Surrogate-model predictions

α-Al₂O₃ in R-3c, barium–magnesium complex (Ba_Al–Mg_Al) / ML-predicted HSE / binding energy (positive if they attract) (Ba_Al(0) + Mg_Al(-1) → Ba_Al–Mg_Al(-1)) 0.44 eV